Estimates, from a fitted model

For each compound: ML-estimated formation enthalpy [eV/atom]; ML-estimated Debye temperature Θ_D [kelvins]; ML-estimated linear thermal expansion coefficient [10⁻⁶ K⁻¹]; ML-estimated average volume per atom [Å³]
SbH<sub>5</sub> 0.27 174 31.0 15.26
Gd<sub>5</sub>Cl<sub>8</sub> -2.2 211 21.7 26.8
CrZn<sub>2</sub> -0.04 357 19.6 14.22
Sr0.7Mg0.3O -3.0 470 12.5 14.90
NdFeH<sub>2</sub>O<sub>4</sub> -2.1 434 10.7 10.37
Sm4Ta3Fe3S4O14 -2.7 357 8.2 14.22
V<sub>2</sub>Zn<sub>3</sub>Se<sub>8</sub> -0.69 214 12.7 23.7
ScC -0.71 726 9.1 12.55
Sm<sub>2</sub>PdS<sub>4</sub> -1.8 286 12.6 20.9
Ca<sub>2</sub>PF -2.4 426 19.4 20.9
Sb<sub>2</sub>Ta<sub>3</sub>S<sub>6</sub> -0.9 246 8.8 20.8
Tm<sub>3</sub>InP -1.0 270 10.6 24.0
KSc(SO<sub>4</sub>)<sub>2</sub> -2.3 385 16.8 14.12
CsMnAl<sub>3</sub>H<sub>12</sub> -0.17 328 20.4 13.35
TiMg<sub>12</sub> -0.01 394 22.0 22.8
O<sub>3</sub>Zr -2.9 510 8.5 11.56
RbIBr2 -1.1 108 49.7 37.8
CaO<sub>2</sub> -2.3 556 16.7 12.15
HfGa<sub>0.4</sub>Ag<sub>2.6</sub> -0.20 242 14.1 17.69
MgTeO<sub>4</sub> -1.9 574 6.7 10.98
OSb (space group P2<sub>1</sub>/c) -1.2 249 17.7 18.29
EuFe<sub>9</sub>P<sub>4</sub>O<sub>21</sub> -2.1 469 8.2 11.43
GeSb -0.02 218 17.1 26.3
HoB<sub>6</sub> -0.44 614 6.1 9.71